compound; symmetry; method; refractive index perpendicular to the c axis at 589 nm
Tl2GeIBr3; I4mm, tetragonal; ML-r2SCAN+rVV10 shifted to the HSE06 gap; 3.0
Ni2KS3; R-3m, rhombohedral; ML-r2SCAN shifted to the HSE06 gap; 3.9